Estimates for ideal, clean interfaces

Fd-3m HfW2(110) on R-3m TlErS2(0001) was studied in surrogate r2SCAN+rVV10 (remark: this method failed a lab check: work of separation), where its work of separation equals 1.5 J m⁻².
Within surrogate r2SCAN+rVV10, rhombohedral KSmS2 (0001) with a hexagonal YCu5 (11-21) overlayer (remark: this method failed a lab check: work of separation) is found to have a work of separation of 0.4 J m⁻².
Within surrogate r2SCAN+rVV10, hexagonal NbB2 (10-11) with a tetragonal Ba2Nb5O9 (001) overlayer is found to have a work of separation of 1.7 J m⁻².
rhombohedral Ge4As2Te7 (0001) with a hexagonal AuSn (0001) overlayer was studied in surrogate r2SCAN+rVV10 (remark: this method failed a lab check: work of separation), where its work of separation equals 1 J m⁻².
ZrSiO4 (101) with a Ti (0001) overlayer was studied in surrogate r2SCAN+rVV10 (remark: this method failed a lab check: a work of adhesion's change between two substrates), where its work of separation equals 2.5 J m⁻².
orthorhombic SrCaSi (001) with a TiSi2 (010) (Fddd) overlayer was studied in surrogate r2SCAN+rVV10 (remark: this method failed a lab check: work of separation), where its work of separation equals 1.9 J m⁻².
cubic TiIr3 (110) with a W (111) (Im-3m) overlayer was studied in surrogate r2SCAN+rVV10, where its work of separation equals 6.6 J m⁻².
Within surrogate r2SCAN+rVV10, rhombohedral Ba3Nb2O8 (01-12) with an orthorhombic ThS2 (011) overlayer is found to have a work of separation of 1 J m⁻².
cubic LaMg (100) with an orthorhombic Ru5Si3 (100) overlayer was studied in surrogate r2SCAN+rVV10, where its work of separation equals 3.7 J m⁻².
orthorhombic BaSiO3 (001) with a cubic Al (110) overlayer was studied in surrogate r2SCAN+rVV10 (remark: this method failed a lab check: work of separation), where its work of separation equals 0.8 J m⁻².
Within surrogate r2SCAN+rVV10, cubic YNiBi (110) with a tetragonal SnO2 (100) overlayer is found to have a work of separation of 1.8 J m⁻².
Within surrogate r2SCAN+rVV10, Fm-3m NaF(100) on Fd-3m Ca2Ta2O7(100) is found to have a work of separation of 0.3 J m⁻².
orthorhombic ZnSiN2 (100) with a cubic CaO (100) overlayer was studied in surrogate r2SCAN+rVV10, where its work of separation equals 1.2 J m⁻².
Within surrogate r2SCAN+rVV10, PtSi (210) with an Y (0001) overlayer (remark: this method has passed no lab check, and failed one on pairs that react) is found to have a work of separation of 3.4 J m⁻².
orthorhombic ZnO2H2 (010) with a cubic Mg2Sn (111) overlayer was studied in surrogate r2SCAN+rVV10, where its work of separation equals 1.5 J m⁻².
Within surrogate r2SCAN+rVV10, Fm-3m Cu(100) on I4/mmm CaO2(001) (remark: this method failed a lab check: work of separation) is found to have a work of separation of 3.2 J m⁻².
Within surrogate r2SCAN+rVV10, cubic Ca (100) with a monoclinic CoGe (110) overlayer is found to have a work of separation of 2.3 J m⁻².
Within surrogate r2SCAN+rVV10, Pmmn CuTe(001) on P63mc CdS(11-20) (remark: this method failed a lab check: work of separation) is found to have a work of separation of 0.2 J m⁻².
Within surrogate r2SCAN+rVV10, Fd-3m Ti2C(100) on Fm-3m Al(100) is found to have a work of separation of 2.8 J m⁻².
Within surrogate r2SCAN+rVV10, cubic Na2Se (111) with a tetragonal SnO2 (101) overlayer is found to have a work of separation of 0.7 J m⁻².
cubic GaSb (111)B with an orthorhombic Ca2Si (100) overlayer was studied in surrogate r2SCAN+rVV10, where its work of separation equals 1.5 J m⁻².
cubic YPd3 (100) with a cubic PdCu3 (100) overlayer was studied in surrogate r2SCAN+rVV10, where its work of separation equals 3.5 J m⁻².
cubic TbMg (100) with a cubic DyH2 (111) overlayer was studied in surrogate r2SCAN+rVV10, where its work of separation equals 1.5 J m⁻².
Fm-3m NaI(100) on R-3m AgInO2(01-12) was studied in surrogate r2SCAN+rVV10, where its work of separation equals 0.5 J m⁻².